ML-HSE06+SOC predicts that an In0.8125Ga0.1875As0.6875P0.3125/InP heterostructure, coherently strained to (001)-oriented GaAs (remark: this method failed a lab check) has a CBO (second layer − the first layer) of 0.26 eV. ML-r2SCAN+rVV10 predicts that InSb (100) [F-43m] with a CsCuO (100) [Cmcm] overlayer, fit 2 (remark: this method failed a lab check) has a work of interfacial separation of 0.65 J m-2. ML-r2SCAN meta-GGA predicts that the (101) surface plane of TaCoP in No. 11 has an E_ads(N) from r2SCAN of -1.79 eV. ML-r2SCAN+rVV10 with HSE06 band edges predicts that a Te-on-Er antisite in Cs3ErTe3 in No. 12 (remark: further charges may be stable; 4f levels left out) has a trap level Et − Ev (0/+) of 0.81 eV.